P-3m1 CaO2H2(0001) on P-3m1 Pr2O2Se(0001) / ML-r2SCAN+rVV10 with HSE06 band edges (remark: 4f levels left out) / valence offset (film less substrate): -2.57 eV
Ge2S5 (I4/m) / ML-HSEsol / formation energy: -0.26 eV/atom
ThCu3 (P63/mmc) / ML-PBEsol + SOC / resistivity at 300 K: 38.7 μΩ cm
CaMgIr2O8 (P2/c) / ML-DFT-r2SCAN / predicted band gap: 0.43 eV
Ga2GeLi2S6 (Fdd2), neutral vacant S site, at the S-rich extreme / ML-DFT-r2SCAN / formation energy: 1.68 eV
B3BeC4 (P-43m) / ML-DFT-r2SCAN / predicted band gap: 0.00 eV
glassy SiO2-Y2O3-Al2O3 (molar ratio 83.7:9.3:7) / ML-DFT-HSE06 (remark: a learned potential made the glass) / predicted gap with tail states: 5.91 eV
Br3CsHg (C2/c) / ML-r2SCAN+rVV10 / electron effective mass: 0.38 m_e